Ag₂Cu₃Pd₂ [C2/m, monoclinic] was studied in ML-r2SCAN, where its plasma frequency ω_p equals 6.32 eV.

Within ML-r2SCAN, quasi-harmonic to first order, Sn₁₂IrOs₁₁ [P1, triclinic] is found to have an average linear CTE at room temperature (r2SCAN) of 6.5 10⁻⁶/K.

Within ML-r2SCAN, a (101̄4)-oriented AuPd₃Ca₄Ba₄ surface [R3̄m, rhombohedral] is found to have a surface energy per unit area of 0.44 J/m2.

Within ML-HSE06, La₄SeO₅ [C2/m, monoclinic] is found to have an estimated electronic band gap of 3.05 eV.

a film of Zr₅Ge₃(101̄0) on Ba₃P₄(100) was studied in ML-r2SCAN+rVV10 with HSE06 band edges (remark: this method failed a lab check), where its n-type SBH equals 0.31 eV.

Within ML-r2SCAN+rVV10, amorphous Ga70Ge16Cu14 oxide (remark: a learned potential made the glass) is found to have a formation energy relative to the pure elements of -1.88 eV per atom.

FeSc₂Ta₃ [P4/mmm, tetragonal] was studied in ML-r2SCAN, where its plasma frequency ω_p equals 3.64 eV.

TiIr in contact with CdSe(0001̄) was studied in ML-r2SCAN with HSE06 band edges (remark: this method failed a lab check), where its n-type SBH equals 0.18 eV.

Within ML-r2SCAN+rVV10, amorphous Mg93Hf7 oxide (remark: a learned potential made the glass) is found to have an elastic modulus of 129 GPa.

a (0001)-oriented Y₂CTe surface [P3̄m1, trigonal] was studied in ML-r2SCAN+rVV10, where its vacuum work function equals 5.33 eV.

NbN on InP(110) was studied in ML-r2SCAN with HSE06 band edges (remark: this method failed a lab check), where its n-type SBH equals 0.34 eV.

Within ML-r2SCAN+rVV10 with HSE06 band edges, the ZnSe(111)A/t-HfO₂(001) heterointerface is found to have a valence band offset of the film with respect to the substrate of 3.63 eV.

a (001)-oriented Ga₂FeS₄ surface [I4̄, tetragonal] (from the bulk band edges) was studied in ML-HSE06, where its ionization potential (IP) equals 6.67 eV.

the interface of β-In₀.₂₅Al₀.₇₅GaO₃ with β-Al₀.₇₅In₀.₅Ga₀.₇₅O₃ (substrate: β-Al₁.₂₅In₀.₂₅Ga₀.₅O₃(001)) was studied in an ML model of a dielectric-dependent hybrid+SOC (remark: this method failed a lab check), where its conduction band offset of the second layer with respect to the first layer equals -0.42 eV.

Au2Pb on Si(001) was studied in ML-r2SCAN, where its interface energy equals 0.45 J/m2.

Within ML-HSE06, AuNbP₂O₈ [C2/m, monoclinic] is found to have an estimated electronic band gap of 2.69 eV.

Within ML-r2SCAN, Cr₂Lu₇Y₇O₂₄ [P1, triclinic] is found to have an estimated electronic band gap of 2.91 eV.

the interface of Al₀.₈₁₂₅Ga₀.₁₈₇₅As₀.₈₁₂₅P₀.₁₈₇₅ with Al₀.₅₆₂₅Ga₀.₄₃₇₅As₀.₆₈₇₅P₀.₃₁₂₅ (substrate: GaAs(001)) was studied in ML-HSE06+SOC (remark: this method failed a lab check), where its conduction band offset of the second layer with respect to the first layer equals 0.07 eV.

Within ML-r2SCAN, BaZn₂Al₂O₆ [P2₁, monoclinic] is found to have a static dielectric constant of 10.2.

Within ML-r2SCAN with HSE06 band edges, Co on Sc's site in YScO2Se [P21/m] (remark: further charges may be stable) is found to have an acceptor ionization energy (−1/0) of 0.83 eV.

a (101̄)-oriented Al₂Lu₂Te₃O₃ surface [P2₁/m, monoclinic] (from the bulk band edges) was studied in ML-r2SCAN, where its ionization potential (IP) equals 5.14 eV.

Within ML-r2SCAN+rVV10, La₄Te₂Cl₃ [P3̄m1, trigonal] is found to have an estimated electronic band gap of 0.00 eV.

Within ML-r2SCAN, Nb5Mo4Ni [P-1] is found to have an incompressibility of 214 GPa.

Within ML-r2SCAN, a (100)-oriented Be₂La₂GeP surface [Imm2, orthorhombic] is found to have a vacuum work function of 3.30 eV.

Within ML-r2SCAN, from the Fermi surface, CuIn₇HfSr [C2/m, monoclinic] is found to have an average Drude plasma frequency of 4.20 eV.

monolayer WSi2N4 on PdBi2 was studied in ML-r2SCAN+rVV10 with HSE06 band edges (remark: this method failed a lab check), where its n-type SBH equals 0.69 eV.

Within ML-r2SCAN, amorphous Si₀.₉₆Mg₀.₀₄O₁.₅₅N₀.₂₇₃ (remark: a learned potential made the glass) is found to have an energy of formation (E_form) of -2.57 eV per atom.

BaCd3S4 [P-43m] was studied in ML-r2SCAN+rVV10, where its heat of formation equals -1.10 eV per atom.

Within ML-HSE06+SOC, the interface of Mg₀.₅₆₂₅Hg₀.₄₃₇₅Te with MgTe (substrate: InSb(110)) (remark: this method failed a lab check) is found to have a valence band offset of the first layer with respect to the second layer of 0.55 eV.

Within ML-r2SCAN with HSE06 band edges, PtTe in contact with β-Ga₂O₃(2̄01) (remark: this method failed a lab check) is found to have an n-type SBH of 1.25 eV.

The phosphorus self-interstitial in LaP [F4̄3m, cubic] was studied in ML-r2SCAN+rVV10 with HSE06 band edges (remark: further charges may be stable), where its (0/+1) thermodynamic transition level above the valence band edge equals 0.84 eV.

amorphous Ti0.6Ge0.4O2 on monolayer MoS2 was studied in ML-r2SCAN with hybrid band edges (remark: a learned potential made the glass; this method failed a lab check), where its CBO (barrier for electrons) equals 0.91 eV.